Machine-learning estimates, not calculations

1. Pm-3m Ni3Ge(100) on Pbam Ti9Se2(010): estimated r²SCAN+rVV10 work of interfacial separation 4.1 J/m^2
2. YSi (010) (Cmcm) on a MgTa2O6 (101) (P42/mnm) substrate: estimated r²SCAN+rVV10 (remark: this method failed a lab check: work of separation) work of interfacial separation 1.39 J/m^2
3. CoSi2 (110) (Fm-3m) on a HfRu (100) (Pm-3m) substrate: estimated r²SCAN+rVV10 work of interfacial separation 4.53 J/m^2
4. SrTiO3 (100) (Pm-3m) on a SrNiF6 (11-20) (R-3m) substrate: estimated r²SCAN+rVV10 work of interfacial separation 1.29 J/m^2
5. Tl (0001)/Mg-terminated KMgF3 (001) (cubic perovskite structure): estimated r²SCAN+rVV10 (remark: this method failed a lab check: a work of adhesion's change between two substrates) work of separation (WoS) 0.33 J/m^2
6. P6/mmm SrAg5(0001) on P63/mmc Na3P(0001): estimated r²SCAN+rVV10 (remark: this method failed a lab check: work of separation) work of interfacial separation 0.85 J/m^2
7. Hf (10-10) (P63/mmc) on an AuSn4 (110) (Ccce) substrate: estimated r²SCAN+rVV10 work of interfacial separation 2.88 J/m^2
8. Mg (0001) (P63/mmc) on an YRh2 (100) (Fd-3m) substrate: estimated r²SCAN+rVV10 work of interfacial separation 2.48 J/m^2